Properties predicted by machine learning for materials that may not exist

ML-r²SCAN predicts that ZnZrN(101̄1) (P3m1) has a work function of 3.45 eV. ML-r2SCAN+rVV10 gives the (10-12) surface of Mg2CoAs2 (P63/mmc) a work function of 4.24 eV. ML-r²SCAN predicts that the (211) surface of YPd3Se4 (Pm-3n) has a work function of 5.04 eV. ML-r²SCAN predicts that TiTa₅W₄(001) (P4/mmm) has a work function of 3.67 eV. ML-r²SCAN predicts that Y₅AlSi₂(121) (Immm) has a work function of 3.36 eV. ML-GGA-PBEsol predicts that the (01-12) surface of Mg2GaTi9N12 (P-3m1) has a work function of 3.09 eV. ML-r²SCAN gives the (100) surface of Sc2Ni6Ge (C2/m) a work function of 4.04 eV. ML-r2SCAN+rVV10 predicts that Pd₂Bi(101̄0) (P6₃/mmc) has a work function of 4.37 eV.